Machine-learning estimates for known or invented materials (not first-principles results).

[ML-r2SCAN+rVV10] Hg3BeS4 [R3m] (remark: without LO-TO splitting): maximum zone-center phonon frequency (no LO-TO splitting) = 510 cm^-1
[ML-HSE06 + spin-orbit coupling] InGaSb (In fraction 0.125)/AlSb heterojunction on InAs(110) (remark: this method failed a lab check): ΔEv (first layer relative to the second layer) = 0.5 eV